Machine-learning estimates, not calculations

With ML-r2SCAN+rVV10, we obtain for hexagonal LaCu$_2$(0001) with a tetragonal TaO$_2$(100) overlayer a work of separation of 1.5 J/m². With ML-r2SCAN+rVV10, we obtain for orthorhombic Ca$_2$Si(100) with a hexagonal Co(10$\bar{1}$1) overlayer (remark: this method failed a lab check: work of separation) a work of separation of 2.1 J/m². With ML-r2SCAN+rVV10, we obtain for NaCl-type LuN(100) with a rhombohedral PtTe(0001) overlayer (remark: this method failed a lab check: work of separation) a work of separation of 1 J/m². With ML-r2SCAN+rVV10, we obtain for K(110) on SrMoO3(110) (cubic perovskite structure) (remark: this method has passed no lab check, and failed one on pairs that react) a work of separation of 0.6 J/m². Calculations on hexagonal NbSe$_2$(0001) with a delafossite PtCoO$_2$(01$\bar{1}$2) overlayer with ML-r2SCAN+rVV10 yield a work of separation of 1 J/m². Calculations on Ce(001) on top of TaC(001) with ML-r2SCAN+rVV10 (remark: this method has passed no lab check, and failed one on pairs that react) yield a work of separation of 2.4 J/m². With ML-r2SCAN+rVV10, we obtain for fcc Cu(111) with a hexagonal Ru(10$\bar{1}$1) overlayer a work of separation of 4 J/m². Calculations on P42/mnm IrO2(101) on P6/mmm HfB2(10-11) with ML-r2SCAN+rVV10 yield a work of separation of 3.9 J/m². Calculations on 2H-AgAlO$_2$(10$\bar{1}$0) with a cubic SrTl(110) overlayer with ML-r2SCAN+rVV10 (remark: this method failed a lab check: work of separation) yield a work of separation of 1.2 J/m². With ML-r2SCAN+rVV10, we obtain for cubic ScPd$_3$(110) with a fcc Pt(110) overlayer a work of separation of 5.3 J/m². Calculations on hexagonal AlB$_2$(10$\bar{1}$2) with a bcc Mo(110) overlayer with ML-r2SCAN+rVV10 yield a work of separation of 4 J/m². Calculations on I4/mmm TiAl3(001) on Fddd Ag2SO4(111) with ML-r2SCAN+rVV10 (remark: this method failed a lab check: work of separation) yield a work of separation of 2.1 J/m². With ML-r2SCAN+rVV10, we obtain for orthorhombic Ge$_2$ON$_2$(110) with an α-CdP$_2$(100) overlayer a work of separation of 1.6 J/m². With ML-r2SCAN+rVV10, we obtain for P6/mmm TiB2(0001) on P63/mmc BN(0001) (remark: this method failed a lab check: work of separation) a work of separation of 1.2 J/m². With ML-r2SCAN+rVV10, we obtain for cubic TiW(110) [bcc (110)] with a CsCl-type TbZn(110) overlayer a work of separation of 3.2 J/m². With ML-r2SCAN+rVV10, we obtain for cubic RbGeI$_3$(100) with a tetragonal Ba$_2$OTe(001) overlayer a work of separation of 0.3 J/m².